Machine-learning estimates, not calculations

* Cmcm NbB(111) on Im-3m Cr(100): ML-predicted r2SCAN+rVV10 work of separation 3.6 J m-2